## Im-3m Ta(100) on an I-42d CuBS2(110) substrate
ML-r2SCAN+rVV10 with HSE06 band edges results
remark: this method failed a lab check
Schottky barrier height for electrons: 1.30 eV